Estimates, from a fitted model

# ML-estimated band gap energy [electron volts]; ML-estimated volume per atom [Å³]
TlAsPbS4 (Pna21), 1.8, 25.7
BaCoI₃BrO₁₂, 3.0, 16.17
Tl₀.₉₆In₀.₈Sn₀.₀₄Se₂ (thallium indium tin selenide), 1.5, 28.2
CsNbTe₂O₇, 3.7, 17.31
CoV₃Te₆ (cobalt vanadium telluride), 0.10, 22.8
Rb₂Ru₃S₄ (rubidium ruthenium sulfide), 1.1, 23.1
CsTl0.714Li0.126Cl3, 2.9, 31.1
ReS0.6O0.4Se, 1.1, 17.99
Cs₂Sn₂.₂₅Ge₀.₇₅Sb₂S₁₀, 2.3, 28.4
Tm₉Ag₃Sn₄Se₂₁S₂, 1.5, 24.2
KEuCl₃ (potassium europium chloride), 3.1, 30.8
MgSr₀.₉₂Ba₀.₀₈F₄ (magnesium strontium barium fluoride) (I4₁/amd, no. 141), 10.3, 13.66
NaSi₂P₃, 2.0, 20.6
NdGa3N4, 2.8, 12.95
K₀.₈₅Rb₀.₁₅TaCu₂Se₄, 2.2, 26.0
Tl2In1.96Ga0.04SeS3, 2.3, 25.9
KZnBO₃, 4.1, 13.67
BaCu₂(BO₃)₂, 2.3, 12.83
LiYTe₂ (lithium yttrium telluride), 1.9, 28.6
K₂Hg₃Te₄ (potassium mercury telluride), 1.5, 34.1
Sm3Gd5SiO14, 5.5, 14.12
K3BAs2 (C2/c), 1.9, 31.4
PbTe₀.₄₅Se₀.₂₆₂₅O₀.₀₈₇₅S₀.₂, 0.42, 29.4
Cs₀.₂₅Rb₀.₇₅SnI₃ (cesium rubidium tin iodide), 1.5, 43.4
GaAs₀.₈₈Bi₀.₁₂, 0.71, 23.5
InGaH₉C₃Cl₃, 4.6, 14.13
KV₅O₁₃ (potassium vanadium oxide), 2.0, 13.11
Cu₀.₉Zn₀.₁O (copper zinc oxide) (Fm-3m, no. 225), 1.6, 11.05
Ba₄In₂O₇ (barium indium oxide), 3.0, 17.86
Na₃Sm₄H₃S₉, 2.8, 21.4
Li₂Cu₀.₃Co₀.₇Sn₃O₈ (Fd-3m, no. 227), 2.7, 11.05
CsEu₄H₃Cl₆, 2.6, 24.3